# Values estimated by a neural network for materials that may not exist (not first-principles results)

[ML-DFT-r2SCAN] Cd2Ti4C3 (space group R3c): enthalpy of formation = -0.7 eV/atom
[ML-DFT-r2SCAN] LaNiIr (space group Imma): enthalpy of formation = -0.5 eV/atom
[ML-r2SCAN+rVV10] Sb5Se5Te2 (space group P-3m1): enthalpy of formation = -0.2 eV/atom
[ML-DFT-r2SCAN] Ge4Sn2TaAsO13 (space group Pmn2_1): enthalpy of formation = -1.8 eV/atom